Values estimated by a neural network for possibly hypothetical materials:

NdPdBi(110)/lithium arsenide (10-11) heterointerface by ML-r²SCAN+rVV10 with HSE06 band edges (remark: 4f levels left out) → hole barrier from NdPdBi into Li3As 1.14 eV
Ba9Y2Te12 (C2/m) by ML-r²SCAN+rVV10 → electron effective mass 0.45 mₑ
Na2Ag2SnSe4 (P2/c, #13) by ML-r²SCAN → ε_∞ (r2SCAN) 7.11
Ga4BiAl2Te (I-42m) by ML-r²SCAN+rVV10 → Drude plasma frequency 4.53 eV
In0.9375Al0.0625As0.875Sb0.125/Ga0.375Al0.625Sb interface, strained to GaSb (110) by ML-HSE06 + spin-orbit coupling (remark: this method failed a lab check) → hole barrier from In0.9375Al0.0625As0.875Sb0.125 into Al0.625Ga0.375Sb -0.27 eV
Mg2Mn3Al6ZnO18 (C2/m, #12) by ML-r²SCAN+U → formation energy per atom -2.78 eV atom⁻¹
W2TiIr (Fm-3m), (331) surface by ML-PBEsol → E_vac − E_F 4.47 eV
cobalt aluminide (110)/antimony trioxide (100) by ML-r²SCAN+rVV10 with HSE06 band edges → electron barrier height 1.22 eV
Y6Mg2Sc6Ti12Zn (P21/m) by ML-r²SCAN → predicted E_g 0.00 eV
Li2B4N5H (Pnma, #62) by ML-DD-r²SCANH with spin-orbit coupling → predicted E_g 6.12 eV
single-layer titanium trisulfide on a copper(100) electrode by ML-r²SCAN+rVV10 with HSE06 band edges (remark: this method failed a lab check) → electron barrier height 0.20 eV
B7C6N7 (P1) by ML-r²SCAN → electron effective mass 0.55 mₑ
monolayer Bi2Te3 on Td-MoTe2 by ML-r²SCAN+rVV10 with HSE06 band edges (remark: this method failed a lab check) → electron barrier height -0.20 eV
LiCuO2 (P21/m), (100) surface by ML-r²SCAN+U+rVV10 → IP 6.60 eV
InTa2Nb6S24(10-1) slab (C2/m, #12) by ML-r²SCAN+rVV10 → surface energy per unit area 0.21 J/m2
Tl(0001) on Si-ended La2SiO5(010) (X1 oxyorthosilicate structure) by ML-r²SCAN+rVV10 with HSE06 band edges → electron barrier height 2.01 eV
La2VPt3Ga4 (P-4m2) by ML-r²SCAN → shear modulus G 31.7 GPa
MnZrSe2 (Cmce) by ML-r²SCAN+rVV10 → predicted E_g 0.00 eV
EuCuOSe (P4/nmm) by ML-r²SCAN → formation energy per atom -1.88 eV atom⁻¹
Cd in Al at 750 K by ML-r²SCAN → grain-boundary segregation free energy ΔG_seg -0.37 eV
HoAgSe2 (I41md) by ML-optB86b-vdW → formation energy per atom -1.24 eV atom⁻¹
SrCoSi2 (Pma2, #28) by ML-r²SCAN → predicted E_g 0.00 eV
LaMg5(10-10) slab (P6/mmm, #191) by an ML model of the study of adsorption in HSE06 (starting from r²SCAN's structures) → adsorption energy E_ads of H at the HSE06 level -0.78 eV
As2Te3 (C2/m, #12), substitutional C impurity at the As site by ML-r²SCAN+rVV10 with HSE06 band edges (remark: further charges may be stable) → ε(0/-) − E_v 0.11 eV